Machine-learning estimates, not calculations

When Pna21 BeSiN2(100) on P42/mnm ZnF2(101) is calculated with ML-estimated r²SCAN+rVV10, the W_sep is 2.75 J/m².
When Fm-3m ZrB12(110) on Pnma GdAlO3(100) is calculated with ML-estimated r²SCAN+rVV10 (remark: this method failed a lab check: work of separation), the W_sep is 2.54 J/m².
We ran ML-estimated r²SCAN+rVV10 on nickel subsulfide (101̄1) with a molybdenum(100) overlayer and found that its W_sep is 3.37 J/m².
We ran ML-estimated r²SCAN+rVV10 on Cu₆Sn₅(001) with a Pd₃B(001) overlayer and found that its W_sep is 2.76 J/m².
We ran ML-estimated r²SCAN+rVV10 on thulium oxyiodide (001) with a K₂MgH₄(001) overlayer and found that its W_sep is 0.19 J/m².
When Pd(111) on RhSi(110) (FeSi structure) is calculated with ML-estimated r²SCAN+rVV10 (remark: this method has passed no lab check, and failed one on pairs that react), the W_sep is 3.82 J/m².
When P63/mmc Er(0001) on I4/mcm CuAl2(101) is calculated with ML-estimated r²SCAN+rVV10, the W_sep is 3.01 J/m².
When beryllium aluminate (101) with a La₄Ti₃O₁₂(101̄4) overlayer is calculated with ML-estimated r²SCAN+rVV10, the W_sep is 1.97 J/m².
We ran ML-estimated r²SCAN+rVV10 on P6/mmm TiB2(0001) on Pm-3m Sc3InN(111) and found that its W_sep is 5.46 J/m².
We ran ML-estimated r²SCAN+rVV10 on tin dioxide (110) with a PrMg(110) overlayer (remark: this method failed a lab check: work of separation) and found that its W_sep is 3.67 J/m².
When Zr₂N₂S(0001) with a 4H silicon carbide (0001)A overlayer is calculated with ML-estimated r²SCAN+rVV10, the W_sep is 4.09 J/m².
We ran ML-estimated r²SCAN+rVV10 on Imm2 Cu2GeTe3(010) on P6/mmm YB2(10-10) and found that its W_sep is 2.04 J/m².
When P42/mnm TiO2(100) on Pbcn AlTaO4(010) is calculated with ML-estimated r²SCAN+rVV10, the W_sep is 1.09 J/m².
We ran ML-estimated r²SCAN+rVV10 on SnF₃(110) with a LuMg(110) overlayer (remark: this method failed a lab check: work of separation) and found that its W_sep is 3.48 J/m².
We ran ML-estimated r²SCAN+rVV10 on copper gallium sulfide (110) with a HfW₂(110) overlayer (remark: this method failed a lab check: work of separation) and found that its W_sep is 3.07 J/m².
We ran ML-estimated r²SCAN+rVV10 on chromium(110) with a VIr₃(110) overlayer and found that its W_sep is 5.54 J/m².
When iron monosilicide (100) with a BaAgP(101̄0) overlayer is calculated with ML-estimated r²SCAN+rVV10, the W_sep is 1.57 J/m².
We ran ML-estimated r²SCAN+rVV10 on Fm-3m Pd(110) on Fd-3m LuIr2(100) and found that its W_sep is 4.51 J/m².
When Bi₂GeO₅(100) with a zinc orthostannate (001) [spinel (100)] overlayer is calculated with ML-estimated r²SCAN+rVV10, the W_sep is 1.51 J/m².
We ran ML-estimated r²SCAN+rVV10 on magnesium tungstate (110) with an indium oxide (110) overlayer and found that its W_sep is 2.19 J/m².
When copper(I) bromide (110) with a palladium diselenide (001) overlayer is calculated with ML-estimated r²SCAN+rVV10, the W_sep is 0.26 J/m².
We ran ML-estimated r²SCAN+rVV10 on silicon(111) with a sodium(111) overlayer (remark: this method failed a lab check: work of separation) and found that its W_sep is 1.81 J/m².
We ran ML-estimated r²SCAN+rVV10 on the Cu₃Au(111)/titanium monoboride (210) (FeB structure) interface (remark: this method has passed no lab check, and failed one on pairs that react) and found that its W_sep is 3.49 J/m².
When hafnium germanate (001) with a SiC₂N₄(100) overlayer is calculated with ML-estimated r²SCAN+rVV10, the W_sep is 1.19 J/m².
We ran ML-estimated r²SCAN+rVV10 on P63/mmc Ru(0001) on I4/mcm Ir3Si(001) and found that its W_sep is 5.54 J/m².
We ran ML-estimated r²SCAN+rVV10 on thorium monotelluride (110) with a hafnium dodecaboride (100) overlayer and found that its W_sep is 2.9 J/m².
When KAs(001) with a tungsten disilicide (001) overlayer is calculated with ML-estimated r²SCAN+rVV10 (remark: this method failed a lab check: work of separation), the W_sep is 0.65 J/m².
We ran ML-estimated r²SCAN+rVV10 on cesium hydride (100) with a LaPt₂(100) overlayer (remark: this method failed a lab check: work of separation) and found that its W_sep is 1.01 J/m².
We ran ML-estimated r²SCAN+rVV10 on SnF₃(100) with a copper aluminum ditelluride (001) overlayer and found that its W_sep is 1.14 J/m².
We ran ML-estimated r²SCAN+rVV10 on nickel fluoride (100) with a ThCu₂P₂(101̄1) overlayer and found that its W_sep is 0.7 J/m².
When Nb₃Si₂(100) with a Co₂MnGa(110) overlayer is calculated with ML-estimated r²SCAN+rVV10, the W_sep is 3.95 J/m².
When P6222 TaGe2(10-10) on Pm-3m ScRh3(111) is calculated with ML-estimated r²SCAN+rVV10, the W_sep is 3.88 J/m².